A machine-learned model estimated all of the following values to approximate the stated functional; they are not calculations or measurements. Some random noise has been added.

Note that the ML-predicted HSE06 interstitial trapping energy (energy before capture minus energy after, neutral charge states throughout) for the Mo_i defect held at the vacancy-dopant cluster Al2V in diamond cubic Si (Fd3̄m, no. 227) is about 2.31 eV.
With exchange and correlation described by ML-predicted r²SCAN, the separation energy per unit area (after relaxation, impurity kept on the side that minimizes the energy) for Pt3Sn (111) deposited over Cl at a dose of 5.4e14 cm^-2 on InTaO4 (010) (remark: not checked against measurements) is about 0.03 J/m^2.
Question: For CoSi2 (111) covered first with 8.2e14 F atoms per square centimetre and then with Sn (100) (remark: this method has passed no lab check, and failed one on pairs that react), what is the work of separation after relaxation in ML-predicted r²SCAN+rVV10? Answer: about 0.5 J/m^2.
For a lanthanum–vacancy defect pair (La(B)–V(As)) in cubic boron arsenide (F4̄3m, No. 216), the binding energy (positive if they attract) (between neutral defects) at the ML-predicted HSE06 level of theory is about 4.48 eV.
The value we adopt for the ML-predicted HSE06 pairing energy (isolated defects minus complex) for neutral pair from neutral constituents of Ta_Si–Cu_i in zincblende SiGe (ordered alloy) is 1.3 eV.
